Machine-learning estimates, not calculations

| Crystal | Space group | System | Functional | Migration barrier [eV] |
|---|---|---|---|---|
| In2O3 | #206 | migration of the Ni interstitial, bixbyite, q=+4 | estimated r2SCAN | 1.82 |
| ZrO2 | #137 | migration of the Sb interstitial, tetragonal, q=+5 | ML-predicted r2SCAN | 2.91 |
| GaP | #216 | migration of the Ge interstitial, zinc-blende, q=+4 | ML-estimated HSE06 | 1.94 |
| La2O3 | #164 | diffusion of O-site P via O vacancies, hexagonal, q=-1 | ML-predicted r2SCAN | 2.69 |
| LaAlO3 | #167 | migration of the Br interstitial, rhombohedral, q=-1 | surrogate r2SCAN | 1.22 |
| Si3N4 | #176 | migration of the C interstitial, β-phase, q=+2 | estimated r2SCAN | 0.99 |
| SnO | #129 | migration of the I interstitial, tetragonal, q=+1 | estimated r2SCAN | 0.67 |
| ZnSe | #216 | migration of the P interstitial, zinc-blende, q=+1 | estimated r2SCAN | 0.73 |
| Al2O3 | #12 | migration of the Co interstitial, θ-phase, q=+1 | ML-predicted r2SCAN | 0.28 |
| InP | #216 | migration of the Ni interstitial, zinc-blende, q=0 | surrogate HSE06 | 0.71 |
| GaSb | #216 | migration of the Co interstitial, zinc-blende, q=+1 | surrogate r2SCAN | 0.42 |
| GaN | #186 | diffusion of Ga-site Fe via Ga vacancies, wurtzite, q=+2 | ML-predicted HSE06 | 3.01 |
| Ga2O3 | #12 | migration of the N interstitial, β-phase, q=+5 | ML-predicted HSE06 | 1.64 |
| Si2N2O | #36 | migration of the C interstitial, orthorhombic, q=0 | surrogate HSE06 | 2.02 |
| Mo | #229 | diffusion of Mo-site Zn via Mo vacancies, bcc | estimated r2SCAN | 1.5 |
| LiTaO3 | #161 | migration of the Au interstitial, rhombohedral, q=+1 | surrogate r2SCAN | 1.31 |